{"formula": "amorphous germanium-tellurium-selenium (33 at.% Ge, 19 at.% Te and 48 at.% Se)", "xc": "ML-r²SCAN+D3", "remark": "a learned potential made the glass", "formation energy [eV per atom]": -0.10}
{"formula": "Ni(001) on Sn-ended Zr2SnC(0001) (211 MAX structure)", "xc": "ML-r²SCAN+rVV10", "remark": "this method failed a lab check", "interfacial work of separation [J/m^2]": 3.58}
{"formula": "MgSnP₂O₇", "sg": "P1̄", "xc": "ML-r2SCAN", "bulk elastic modulus [GPa]": 48.5}
{"formula": "Ba₃Tc₂O₉", "sg": "R3̄m", "case": "(011̄2) facet", "xc": "ML-r2SCAN", "surface energy [J/m^2]": 0.48}
{"formula": "Al₂O₃", "sg": "Pbcn", "case": "magnesium atom occupying an aluminum lattice site (Mg_Al), at the chemical potential limit most favorable to the defect", "xc": "ML-r²SCAN with HSE06 band edges", "remark": "further charges may be stable", "defect formation enthalpy with the Fermi energy at midgap [eV]": 0.39}
{"formula": "Na2CuV2S7", "sg": "C2/c", "xc": "ML-r2SCAN", "remark": "without LO-TO splitting", "ω_max(Γ) [cm⁻¹]": 514}
{"formula": "YPd₃(110)/Sb(0001) interface", "xc": "ML-r²SCAN+rVV10", "remark": "this method failed a lab check", "interfacial work of separation [J/m^2]": 2.25}
{"formula": "GaSiP", "sg": "R3m", "case": "oxygen interstitial defect (Oᵢ)", "xc": "an ML model of the study of a defect (r²SCAN+rVV10, against HSE06's band edges)", "remark": "further charges may be stable", "defect formation energy at mid-gap under the most favorable growth conditions [eV]": 1.69}
{"formula": "NaTi₆Ge₉W₂N₂₁", "sg": "P1", "xc": "ML-r2SCAN", "bulk elastic modulus [GPa]": 99}
{"formula": "SrAu₃In₃", "sg": "Pmmn", "xc": "ML-r2SCAN", "average linear thermal expansivity at T = 300 K [ppm/°C]": 18.2}
{"formula": "Li6RhH8", "sg": "Fm-3m", "xc": "ML-r2SCAN", "predicted bandgap [eV]": 0.00}
{"formula": "RbGaTiO4", "sg": "I-4", "case": "(100) surface", "xc": "ML-r2SCAN", "ionisation energy [eV]": 6.59}
{"formula": "amorphous Nb54Ge46", "xc": "ML-r2SCAN", "remark": "a learned potential made the glass", "formation energy [eV per atom]": -0.22}
{"formula": "Mn₆RhSi", "sg": "Fm3̄m", "xc": "ML-r2SCAN", "bulk elastic modulus [GPa]": 108}
{"formula": "InGaN₂(100) [wurtzite (11-20)]/Bi₂SiO₅(100) heterostructure", "xc": "ML-r²SCAN+rVV10 with HSE06 band edges", "VBO (film − the substrate) [eV]": 1.15}
{"formula": "amorphous aluminum-sulfur (33 at.% Al and 67 at.% S)", "xc": "ML-r²SCAN+D3", "remark": "a learned potential made the glass", "formation energy [eV per atom]": -0.95}
{"formula": "NiPdSnAl", "sg": "C2/m", "xc": "ML-r2SCAN", "ω_p [eV]": 5.74}
{"formula": "Na₄Lu₆U₃O₂₀", "sg": "C222₁", "xc": "ML-r²SCAN, with HSE06's ε∞", "static dielectric constant κ": 14.0}
{"formula": "Cd₇NiTe₈", "sg": "F4̄3m", "case": "lithium atom occupying a nickel lattice site (Li_Ni)", "xc": "an ML model of the study of a defect (r²SCAN+rVV10, against HSE06's band edges)", "remark": "further charges may be stable", "defect formation energy at mid-gap under the most favorable growth conditions [eV]": 0.19}
{"formula": "Hf₂CSb", "sg": "P6₃/mmc", "xc": "ML-r2SCAN", "ω_p [eV]": 5.36}
{"formula": "hexagonal CdSe(112̄0)/BaSnO₃(100) heterostructure", "xc": "ML-r²SCAN+rVV10 with HSE06 band edges", "VBO (film − the substrate) [eV]": 1.78}
{"formula": "LaIr₂ contact to H-terminated diamond(001)", "xc": "ML-r²SCAN with HSE06 band edges", "remark": "this method failed a lab check", "n-type Schottky barrier [eV]": 3.37}
{"formula": "InNb₃O₆", "sg": "P4̄2₁m", "xc": "ML-r2SCAN", "bulk elastic modulus [GPa]": 95}
{"formula": "C15H18O3S2", "sg": "Cc", "xc": "ML-HSE06", "predicted bandgap [eV]": 4.18}
{"formula": "ZnGa₄S₇", "sg": "Pmn2₁", "case": "at a temperature of 300 K", "xc": "ML-r²SCAN+rVV10", "isotopically pure lattice thermal conductivity [W m-1 K-1]": 5.4}
{"formula": "YCd", "sg": "Pm3̄m", "xc": "ML-r2SCAN", "ω_p [eV]": 4.32}
{"formula": "amorphous Si74W26 oxide", "xc": "ML-r²SCAN+rVV10", "remark": "a learned potential made the glass", "formation energy [eV per atom]": -2.70}
{"formula": "cubic CdSe(110)/LaOBr(001) heterostructure", "xc": "ML-r²SCAN+rVV10 with HSE06 band edges", "VBO (film − the substrate) [eV]": 1.70}
{"formula": "Al(Zr) alloy at 900 K", "xc": "ML-r2SCAN", "ΔG_seg at grain boundaries [eV]": -0.42}
{"formula": "GdErH₂Cl₄", "sg": "P6̄m2", "xc": "ML-r²SCAN+rVV10", "effective mass of a hole (m*_h) [m₀]": 2.03}
{"formula": "Mg₁₂GaB₃N₂", "sg": "P6̄m2", "xc": "ML-r2SCAN", "ω_p [eV]": 3.89}
{"formula": "LuScO₂", "sg": "R3̄m", "case": "(101̄1) facet", "xc": "ML-r²SCAN+rVV10", "surface energy [J/m^2]": 1.43}